{"formula": "HLuO2", "sg": "Pna21", "xc": "ML-DFT-r2SCAN", "modulus of rigidity (G) [GPa]": 62}
{"formula": "(10-2)-oriented Zr2Te4O11Cl2 surface", "sg": "#2", "xc": "ML-DFT-r2SCAN", "surface energy σ [J/m^2]": 0.4}
{"formula": "Y6Cr6Te5Pt5", "sg": "P-3m1", "xc": "ML-r2SCAN, from the Fermi surface", "⟨ωp⟩ [eV]": 1.7}
{"formula": "Li4P2S6", "sg": "#164", "case": "substitutional bromine on the sulfur site (Br_S)", "xc": "ML-r2SCAN with HSE06 band edges", "remark": "further charges may be stable", "(+/0) thermodynamic transition level above the valence band edge [eV]": 2.0}
{"formula": "TaS2(0001)/SrHfO3(010) junction", "xc": "ML-r2SCAN+rVV10", "remark": "this method failed a lab check", "ideal work of separation (W_sep) [J/m^2]": 0.6}
{"formula": "MgCl2(0001)/Ba2PCl(0001) junction", "xc": "ML-r2SCAN+rVV10", "remark": "this method failed a lab check", "ideal work of separation (W_sep) [J/m^2]": 0.1}
{"formula": "interface of ZnTe with ZnTe0.9375Se0.0625 on a (001) InP substrate", "xc": "ML-HSE06 with spin–orbit coupling", "remark": "this method failed a lab check", "Ev(ZnTe) - Ev(ZnSe0.0625Te0.9375) [eV]": 0.1}
{"formula": "Y2Sc3Be6Zn9As15", "sg": "P63/m", "xc": "ML-DFT-HSE06", "estimated Eg [eV]": 0.6}
{"formula": "Ti6TaPd9", "sg": "#129", "xc": "ML-DFT-r2SCAN", "bulk modulus B0 [GPa]": 175}
{"formula": "(311)-oriented Al2ZrPt2 surface", "sg": "#65", "xc": "an ML model of the study of adsorption in HSE06+D4 (starting from r2SCAN's structures)", "energy of adsorption of OH from the D4-corrected HSE06 hybrid functional [eV]": -1.9}
{"formula": "(210)-oriented ScCMg2 surface", "sg": "#225", "xc": "ML-DFT-r2SCAN", "electron work function [eV]": 3.2}
{"formula": "CaGeAs2", "sg": "#29", "xc": "ML-DFT-r2SCAN", "high-frequency dielectric constant": 11}